Surrogate-model predictions

With ML-HSE06, we obtain for the Sn-P pair (Sn_C–P_Si) in 4H-SiC a pair binding energy for P_Si^{+1} + Sn_C^{+1} -> (P_Si–Sn_C)^{+2} (energy cost of separating the pair) of 0.05 eV.